Approximate values from a learned model for real and hypothetical materials (not first-principles results)

[ML-DFT-r2SCAN] K4CoIr3S8 (R-3m, No. 166), temperature: 300: directionally averaged lattice thermal conductivity κ_l at 300 K for a monoisotopic composition (Peierls–Boltzmann equation, r2SCAN) = 7 W m-1 K-1
[ML-DFT-r2SCAN] PbTcO4Br (C2/m, No. 12): directionally averaged lattice thermal conductivity κ_l at 300 K for a monoisotopic composition (Peierls–Boltzmann equation, r2SCAN) = 0.6 W m-1 K-1
[ML-DFT-r2SCAN] Ca2InTaO6 (P21/c, No. 14), temperature: 300: directionally averaged lattice thermal conductivity κ_l at 300 K for a monoisotopic composition (Peierls–Boltzmann equation, r2SCAN) = 5 W m-1 K-1
[ML-r²SCAN+rVV10] LaScBi2S5 (P-3m1, No. 164), T/K = 300: lattice thermal conductivity without isotope scattering = 2.2 W m-1 K-1
[ML-DFT-r2SCAN] SrAl2Ta2O9 (Cmc21, No. 36), T/K = 300: lattice thermal conductivity without isotope scattering = 3 W m-1 K-1
[ML-r²SCAN+rVV10] Ga5Bi2As3O15 (Pnma, No. 62), temperature: 300: directionally averaged lattice thermal conductivity κ_l at 300 K for a monoisotopic composition (Peierls–Boltzmann equation, r2SCAN) = 2.2 W m-1 K-1
[ML-r²SCAN+rVV10] BaSb2Te4 (R-3m, No. 166): directionally averaged lattice thermal conductivity κ_l at 300 K for a monoisotopic composition (Peierls–Boltzmann equation, r2SCAN) = 1.1 W m-1 K-1
[ML-r²SCAN+U] RbMn(SO4)(OH) (P21/c, No. 14), T/K = 300: lattice thermal conductivity without isotope scattering = 1.1 W m-1 K-1
[ML-r²SCAN+rVV10] spinel MgSc2Te4: directionally averaged lattice thermal conductivity κ_l at 300 K for a monoisotopic composition (Peierls–Boltzmann equation, r2SCAN) = 4 W m-1 K-1
[ML-r²SCAN+rVV10] K2CuMn2(SH)S3 (Pmc21), at 300 K: lattice thermal conductivity without isotope scattering = 1.0 W m-1 K-1
[ML-DFT-r2SCAN] Ca3ZnTe2SeS (P-1, No. 2): directionally averaged lattice thermal conductivity κ_l at 300 K for a monoisotopic composition (Peierls–Boltzmann equation, r2SCAN) = 1.8 W m-1 K-1
[ML-DFT-r2SCAN] La4Mn3O12 (Cmce): directionally averaged lattice thermal conductivity κ_l at 300 K for a monoisotopic composition (Peierls–Boltzmann equation, r2SCAN) = 2.8 W m-1 K-1